Fm-3m Pt(110) on R-3m B6P(10-11)
functional: ML-r²SCAN+rVV10 with HSE06 band edges
remark: this method failed a lab check
electron injection barrier: 1.9 eV

film of tetragonal CoPt(100) on hexagonal CdS(10-10), lattice match 2
functional: ML-r²SCAN+rVV10 with HSE06 band edges
remark: this method failed a lab check
electron injection barrier: 0.4 eV

film of fcc Pt(100) on defect chalcopyrite ZnIn2Se4(100)
functional: ML-r²SCAN+rVV10 with HSE06 band edges
remark: this method failed a lab check
electron injection barrier: 0.9 eV

film of orthorhombic Hf3AlN(001) on cubic HfO2(111), lattice match 2
functional: ML-r²SCAN+rVV10 with HSE06 band edges
remark: this method failed a lab check
electron injection barrier: 1.1 eV

film of MAX-phase Ti2AlN(0001) on orthorhombic CaCl2(110)
functional: ML-r²SCAN+rVV10 with HSE06 band edges
remark: this method failed a lab check
electron injection barrier: 2.0 eV

film of rhombohedral Ni3Se2(10-11) on perovskite CaSnO3(100)
functional: ML-r²SCAN+rVV10 with HSE06 band edges
remark: this method failed a lab check
electron injection barrier: 0.7 eV

film of fcc Cu(100) on spinel MgSc2S4(110)
functional: ML-r²SCAN+rVV10 with HSE06 band edges
remark: this method failed a lab check
electron injection barrier: 0.4 eV

film of tetragonal Ta2B(001) on tetragonal Pr2O2Te(103), lattice match 2
functional: ML-r²SCAN+rVV10 with HSE06 band edges
remark: this method failed a lab check; 4f levels left out
electron injection barrier: 0.5 eV

Cmcm TiSi2(010) on P41212 SiO2(101)
functional: ML-r²SCAN+rVV10 with HSE06 band edges
remark: this method failed a lab check
electron injection barrier: 2.8 eV

film of hexagonal La(0001) on rhombohedral Al2O3(0001), lattice match 3
functional: ML-r²SCAN+rVV10 with HSE06 band edges
remark: this method failed a lab check
electron injection barrier: 3.4 eV

film of rhombohedral Ti8C5(0001) on cubic AlP(110)
functional: ML-r²SCAN+rVV10 with HSE06 band edges
remark: this method failed a lab check
electron injection barrier: 0.5 eV

Pmn21 WTe2(001) on R-3c Al2O3(0001)
functional: ML-r²SCAN+rVV10 with HSE06 band edges
remark: this method failed a lab check
electron injection barrier: 5.4 eV

film of hexagonal NiSb(10-11) on InSe(0001) [P6_3/mmc]
functional: ML-r²SCAN+rVV10 with HSE06 band edges
remark: this method failed a lab check
electron injection barrier: 0.0 eV

film of tetragonal NbPd3(001) on cubic GaN(110)
functional: ML-r²SCAN+rVV10 with HSE06 band edges
remark: this method failed a lab check
electron injection barrier: 0.8 eV

I4/mcm V5Si3(110) on Fm-3m CdF2(111)
functional: ML-r²SCAN+rVV10 with HSE06 band edges
remark: this method failed a lab check
electron injection barrier: 0.2 eV

film of body-centered tetragonal In(110) on rhombohedral CuGaO2(01-12)
functional: ML-r²SCAN+rVV10 with HSE06 band edges
remark: this method failed a lab check
electron injection barrier: 0.7 eV

Fm-3m ThN(110) on Cmcm InPO4(001)
functional: ML-r²SCAN+rVV10 with HSE06 band edges
remark: this method failed a lab check
electron injection barrier: 1.0 eV

film of hexagonal Mg(0001) on SiC(110) [F-43m]
functional: ML-r²SCAN+rVV10 with HSE06 band edges
remark: this method failed a lab check
electron injection barrier: 0.6 eV

film of α2-Ti3Al(0001) on orthorhombic Ag2SeO4(001)
functional: ML-r²SCAN+rVV10 with HSE06 band edges
remark: this method failed a lab check
electron injection barrier: 0.1 eV

film of tetragonal Ti4O5(001) on monoclinic Ga2O3(100)
functional: ML-r²SCAN+rVV10 with HSE06 band edges
remark: this method failed a lab check
electron injection barrier: -0.2 eV

film of orthorhombic Ni3B(011) on rhombohedral RbHoS2(10-11)
functional: ML-r²SCAN+rVV10 with HSE06 band edges
remark: this method failed a lab check; 4f levels left out
electron injection barrier: 0.9 eV

film of bcc Ta(110) on cubic GaAs(111)B
functional: ML-r²SCAN+rVV10 with HSE06 band edges
remark: this method failed a lab check
electron injection barrier: 0.8 eV

film of monoclinic MoO2(10-1) on cubic C(100)
functional: ML-r²SCAN+rVV10 with HSE06 band edges
remark: this method failed a lab check
electron injection barrier: 4.4 eV

film of cubic YZn(110) on orthorhombic Rb2S5(001)
functional: ML-r²SCAN+rVV10 with HSE06 band edges
remark: this method failed a lab check
electron injection barrier: 1.0 eV

film of rock-salt InTe(111) on hexagonal ZnO(11-20)
functional: ML-r²SCAN+rVV10 with HSE06 band edges
remark: this method failed a lab check
electron injection barrier: 0.1 eV

film of tetragonal MoO2(101) on tetragonal Cu2CdSiTe4(001)
functional: ML-r²SCAN+rVV10 with HSE06 band edges
remark: this method failed a lab check
electron injection barrier: 0.4 eV

film of orthorhombic Y4C5(100) on orthorhombic SrNb6O16(010)
functional: ML-r²SCAN+rVV10 with HSE06 band edges
remark: this method failed a lab check
electron injection barrier: 0.0 eV

film of hexagonal Zn(0001) on tetragonal HfO2(001)
functional: ML-r²SCAN+rVV10 with HSE06 band edges
remark: this method failed a lab check
electron injection barrier: 1.2 eV

film of cubic Ni3Ge(110) on orthorhombic Sr3GeO(100)
functional: ML-r²SCAN+rVV10 with HSE06 band edges
remark: this method failed a lab check
electron injection barrier: 0.7 eV

film of bcc Ta(110) on orthorhombic InS(101)
functional: ML-r²SCAN+rVV10 with HSE06 band edges
remark: this method failed a lab check
electron injection barrier: 0.5 eV

film of cubic Fe(100) on cubic InSb(110)
functional: ML-r²SCAN+rVV10 with HSE06 band edges
remark: this method failed a lab check
electron injection barrier: -0.2 eV

film of cubic SrHg(100) on 2H-AgAlO2(10-10)
functional: ML-r²SCAN+rVV10 with HSE06 band edges
remark: this method failed a lab check
electron injection barrier: 0.5 eV